Machine-learning estimates, not calculations

Q: What does ML-estimated r2SCAN+rVV10 give for P-AuBr(001) covered by orthorhombic Sr2Nb2O7(010)?
A: The work of separation is 0.21 J/m².

Task: estimate the ML-estimated r2SCAN+rVV10 result for hexagonal Nd(0001) covered by trigonal Co2AlSi2(0001).
Answer: work of separation 3.8 J/m²

Task: estimate the ML-estimated r2SCAN+rVV10 result for P42/mnm CrO2(100) on Cmce LaOS(201) (remark: this method failed a lab check: work of separation).
Answer: work of separation 1.58 J/m²

Task: estimate the ML-estimated r2SCAN+rVV10 result for cubic RbAu(110) covered by cubic Li2AgSb(110).
Answer: work of separation 0.75 J/m²

Task: estimate the ML-estimated r2SCAN+rVV10 result for A15 Cr3Si(100) covered by face-centered cubic Al(100).
Answer: work of separation 3.54 J/m²

Q: What does ML-estimated r2SCAN+rVV10 give for orthorhombic Ni2Si(001) covered by orthorhombic Ag3Sn(001)?
A: The work of separation is 2.59 J/m².

Task: estimate the ML-estimated r2SCAN+rVV10 result for hexagonal MoP(10-11) covered by tetragonal CrO2(110).
Answer: work of separation 2.42 J/m²

Task: estimate the ML-estimated r2SCAN+rVV10 result for Pm-3n V3Sn(100) on I41/a HfGeO4(001) (remark: this method failed a lab check: work of separation).
Answer: work of separation 2.6 J/m²

Task: estimate the ML-estimated r2SCAN+rVV10 result for I4/mmm Y2BiO2(103) on C2/c SrAl4O7(100) (remark: this method failed a lab check: work of separation).
Answer: work of separation 0.99 J/m²

Task: estimate the ML-estimated r2SCAN+rVV10 result for CsCl-type TiTc(110) covered by face-centered cubic Al(111).
Answer: work of separation 4.26 J/m²

Task: estimate the ML-estimated r2SCAN+rVV10 result for rhombohedral RbTmO2(0001) covered by cubic TiC(100) (remark: this method failed a lab check: work of separation).
Answer: work of separation 0.29 J/m²

Task: estimate the ML-estimated r2SCAN+rVV10 result for orthorhombic InS(010) covered by matlockite-type CaHBr(001).
Answer: work of separation 0.3 J/m²

Q: What does ML-estimated r2SCAN+rVV10 give for Pbcm TlF(100) on Pmc21 AlInN2(010) [wurtzite (10-10)]?
A: The work of separation is 0.67 J/m².

Task: estimate the ML-estimated r2SCAN+rVV10 result for tetragonal ZnGa2S4(100) covered by monoclinic TaON(100).
Answer: work of separation 0.81 J/m²

Q: What does ML-estimated r2SCAN+rVV10 give for hexagonal Hf(10-10) covered by cubic Laves phase MgCu2(100)?
A: The work of separation is 3.47 J/m².

Q: What does ML-estimated r2SCAN+rVV10 give for tetragonal MnPd(001) covered by Cu3Au-type HfIr3(111)?
A: The work of separation is 4.44 J/m².

Task: estimate the ML-estimated r2SCAN+rVV10 result for cubic ZnTe(111)B covered by orthorhombic MgB4(100).
Answer: work of separation 0.81 J/m²

Q: What does ML-estimated r2SCAN+rVV10 give for cubic SrHg(111) covered by tetragonal MnGa(001)?
A: The work of separation is 1.97 J/m².

Task: estimate the ML-estimated r2SCAN+rVV10 result for P-62m Pt2Ge(10-10) on Cmcm FeAl6(001).
Answer: work of separation 3.78 J/m²

Task: estimate the ML-estimated r2SCAN+rVV10 result for the Ce(001)/TaN(10−11) (ε-TaN type) interface (remark: this method has passed no lab check, and failed one on pairs that react).
Answer: work of separation 3.29 J/m²

Q: What does ML-estimated r2SCAN+rVV10 give for cubic PtSn2(111) covered by hexagonal Ti(0001)?
A: The work of separation is 2.8 J/m².

Q: What does ML-estimated r2SCAN+rVV10 give for Fd-3m NdMg2(111) on Pmn21 WTe2(001)?
A: The work of separation is 1.34 J/m².

Task: estimate the ML-estimated r2SCAN+rVV10 result for B2 LiTl(110) covered by tetragonal CuAl2(101).
Answer: work of separation 1.49 J/m²

Task: estimate the ML-estimated r2SCAN+rVV10 result for cubic Rb2PbCl6(110) covered by cubic BeSe(110).
Answer: work of separation 0.39 J/m²